formula	theory	E_surf [J m⁻²]
orthorhombic AlFeO3(011) surface	ML-r²SCAN+U	1.49